Surrogate-model predictions

[ML-HSE06] baddeleyite-type HfO2, Mn_i interstitial beside lutetium replacing a hafnium atom (remark: shallow levels aren't counted): thermodynamic charge transition level (+3/+2) from the valence band = 1.69 eV